Crystal	Space group	Theory	Specific heat at constant volume at 298 K [J/g·K]
cesium magnesium chloride (CsMgCl₃)	Pm3̄m	ML-r2SCAN+rVV10	0.455
lanthanum selenate (La₂(SeO₄)₃)	C2/c	ML-r2SCAN meta-GGA	0.443
NiO₃S	Pnma	ML-r2SCAN+U	0.627
MoO₈PRb₂Sc	Ibca	ML-r2SCAN meta-GGA	0.501
NiGeF6	R-3	ML-r2SCAN+U	0.646
MnP₂Se₂V₂	C2/m	ML-r2SCAN meta-GGA	0.423
Ge₈Mg₂Si₂V₁₁	Pnma	ML-r2SCAN meta-GGA	0.415
Mn4Sb2O9	P-3c1	ML-r2SCAN+U	0.487
Bi₅F₃O₇Pb	Cmc2₁	ML-r2SCAN meta-GGA	0.245
CaO₉P₂V₂	Pnma	ML-r2SCAN+U	0.670
B₆O₁₂S	R3̄	ML-r2SCAN meta-GGA	0.864
Li₂S₃Sn	Imm2	ML-r2SCAN meta-GGA	0.577
copper manganese tin sulfide (Cu₂MnSnS₄)	I4̄2m	ML-r2SCAN meta-GGA	0.424
BiGeTe₂	P3̄m1	ML-r2SCAN+rVV10	0.183
O₉Se₄	R3̄	ML-r2SCAN+rVV10	0.522
Al₃MoO₆	R3	ML-r2SCAN+U	0.611
Ca12BeRh2Se7S9	Fd-3m	ML-r2SCAN meta-GGA	0.464
Cu3AlO6	P2/m	ML-r2SCAN meta-GGA	0.576
CaTaGaRh	Pnma	ML-r2SCAN meta-GGA	0.239
Cl₇K₃Mn₂	I4/mmm	ML-r2SCAN+U+rVV10	0.605
Cu2NiP2S6	P21/c	ML-r2SCAN+rVV10	0.541
CdCr₄MnSe₈	C2/m	ML-r2SCAN meta-GGA	0.328
BeCs₂Te₆Y₂Zn	R3m	ML-r2SCAN+rVV10	0.222
Ga₃Sc₅	P6₃/mcm	ML-r2SCAN meta-GGA	0.434
Ba5Er8Mn4O21	I4/m	ML-r2SCAN+U	0.312
Ge₉O₃₂Ru₃Zr₄	P1	ML-r2SCAN meta-GGA	0.466
CaP₂SrZn	Cmc2₁	ML-r2SCAN+rVV10	0.451
Ca₃MgO₁₂Te₄	I4₁/a	ML-r2SCAN+U	0.469
Bi₂O₁₂W₃	P3₁	ML-r2SCAN meta-GGA	0.277
F₅Na₂Sc	C2/c	ML-r2SCAN+U	0.919
MgSeTe₄Zn₄	Imm2	ML-r2SCAN+rVV10	0.273
Al₃F₂₄Ga₄IrRb₈	P2₁/c	ML-r2SCAN+rVV10	0.510